Surrogate-model predictions

Q: What does surrogate r2SCAN+rVV10 give for hexagonal NiAs (10-11) on a cubic Ni (100) substrate?
A: The work of separation per unit area is 3.6 J/m^2.

Task: estimate the surrogate r2SCAN+rVV10 result for P63/mmc Co(0001) on C2/c YNbO4(010) (remark: this method failed a lab check: work of separation).
Answer: work of separation per unit area 0.9 J/m^2

Q: What does surrogate r2SCAN+rVV10 give for hexagonal Sc5Ge3 (10-10) on a tetragonal TiH2 (101) substrate?
A: The work of separation per unit area is 2.2 J/m^2.

Task: estimate the surrogate r2SCAN+rVV10 result for I4/mcm Pt3Ge(112) on Pnma CaZrO3(001) (remark: this method failed a lab check: work of separation).
Answer: work of separation per unit area 1.4 J/m^2

Q: What does surrogate r2SCAN+rVV10 give for cubic Fe3Al (100) on a hexagonal CdS (10-10) substrate (remark: this method failed a lab check: work of separation)?
A: The work of separation per unit area is 1.7 J/m^2.

Task: estimate the surrogate r2SCAN+rVV10 result for cubic Ta (110) on a tetragonal Zn3P2 (100) substrate (remark: this method failed a lab check: work of separation).
Answer: work of separation per unit area 3.2 J/m^2

Task: estimate the surrogate r2SCAN+rVV10 result for orthorhombic NiB (010) on a cubic YbIn (100) substrate.
Answer: work of separation per unit area 2.5 J/m^2

Q: What does surrogate r2SCAN+rVV10 give for Fm-3m ZrN(100) on P63/mmc V2AlC(0001)?
A: The work of separation per unit area is 2.9 J/m^2.

Task: estimate the surrogate r2SCAN+rVV10 result for Im-3m Fe(111) on C2/m Ni3Sn4(001).
Answer: work of separation per unit area 3.1 J/m^2

Q: What does surrogate r2SCAN+rVV10 give for hexagonal Hf (10-11) on a hexagonal YB2 (11-20) substrate?
A: The work of separation per unit area is 3.6 J/m^2.

Task: estimate the surrogate r2SCAN+rVV10 result for hexagonal Co (10-11) on a cubic ScAl3 (111) substrate.
Answer: work of separation per unit area 3.6 J/m^2

Q: What does surrogate r2SCAN+rVV10 give for rhombohedral CuGaO2 (01-12) on a rhombohedral KSmS2 (0001) substrate?
A: The work of separation per unit area is 0.3 J/m^2.

Q: What does surrogate r2SCAN+rVV10 give for P42/nmc HgI2(001) on C2/m Sc2Si2O7(010)?
A: The work of separation per unit area is 0.4 J/m^2.

Task: estimate the surrogate r2SCAN+rVV10 result for monoclinic Nb6C5 (110) on a cubic CdTe (110) substrate (remark: this method failed a lab check: work of separation).
Answer: work of separation per unit area 1.5 J/m^2

Task: estimate the surrogate r2SCAN+rVV10 result for tetragonal TiAl3 (101) on an orthorhombic V2C (110) substrate.
Answer: work of separation per unit area 4.7 J/m^2

Task: estimate the surrogate r2SCAN+rVV10 result for Fm-3m TiN(100) on Fm-3m AgCl(100) (remark: this method failed a lab check: work of separation).
Answer: work of separation per unit area 1 J/m^2

Q: What does surrogate r2SCAN+rVV10 give for Pa-3 PdAs2(100) on F-43m InP(110) (remark: this method failed a lab check: work of separation)?
A: The work of separation per unit area is 1.2 J/m^2.

Q: What does surrogate r2SCAN+rVV10 give for tetragonal CoSn2 (110) on an orthorhombic NbB (010) substrate?
A: The work of separation per unit area is 3.6 J/m^2.

Q: What does surrogate r2SCAN+rVV10 give for P63/mmc ZrNi3(0001) on P6/mmm NbAu2(10-10)?
A: The work of separation per unit area is 4.8 J/m^2.

Q: What does surrogate r2SCAN+rVV10 give for rhombohedral TlBiTe2 (01-12) on a hexagonal PbI2 (0001) [4H polytype] substrate?
A: The work of separation per unit area is 0.2 J/m^2.

Task: estimate the surrogate r2SCAN+rVV10 result for the Al-ended Ti2AlN (0001)–Pt (111) interface (remark: this method has passed no lab check, and failed one on pairs that react).
Answer: interface separation energy 5.1 J/m^2

Q: What does surrogate r2SCAN+rVV10 give for tetragonal AgGaSe2 (110) on a hexagonal WSe2 (0001) substrate?
A: The work of separation per unit area is 0.2 J/m^2.

Task: estimate the surrogate r2SCAN+rVV10 result for cubic NbN (100) on a trigonal SrMg2Sb2 (0001) substrate (remark: this method failed a lab check: work of separation).
Answer: work of separation per unit area 1 J/m^2

Q: What does surrogate r2SCAN+rVV10 give for C2/m Ni3Sn4(20-1) on P63/mmc Ti2GaC(0001)?
A: The work of separation per unit area is 3.7 J/m^2.

Q: What does surrogate r2SCAN+rVV10 give for cubic HfRu (110) on an orthorhombic Ag5SbS4 (010) substrate (remark: this method failed a lab check: work of separation)?
A: The work of separation per unit area is 2.7 J/m^2.

Q: What does surrogate r2SCAN+rVV10 give for the Sc2O3 (110)–Ce (111) interface (remark: this method failed a lab check: a work of adhesion's change between two substrates)?
A: The interface separation energy is 1.6 J/m^2.

Q: What does surrogate r2SCAN+rVV10 give for rhombohedral Bi2Te2Se (0001) on a rhombohedral TlBiS2 (0001) substrate?
A: The work of separation per unit area is 0.3 J/m^2.

Q: What does surrogate r2SCAN+rVV10 give for trigonal Ti6O (0001) on a cubic TiC (100) substrate?
A: The work of separation per unit area is 3.9 J/m^2.

Task: estimate the surrogate r2SCAN+rVV10 result for rhombohedral KNdS2 (10-14) on a monoclinic BaBiO3 (111) substrate.
Answer: work of separation per unit area 1.1 J/m^2

Q: What does surrogate r2SCAN+rVV10 give for cubic MgAg (100) on a tetragonal Gd2BiO2 (001) substrate?
A: The work of separation per unit area is 1.9 J/m^2.

Task: estimate the surrogate r2SCAN+rVV10 result for R3m GeTe(11-20) on Fm-3m CeO2(111).
Answer: work of separation per unit area 0.7 J/m^2

Task: estimate the surrogate r2SCAN+rVV10 result for cubic YSb (100) on a hexagonal Os (0001) substrate.
Answer: work of separation per unit area 2.6 J/m^2